crystal	space group	case	functional	energy of formation [eV]
tetragonal C1 Hf2 N1	#123	neutral carbon vacancy, carbon-rich environment	ML-DFT (r2SCAN)	2.07
GaGeAg	R-3m	neutral Ag vacancy, Ag-rich	ML-r2SCAN+rVV10	0.33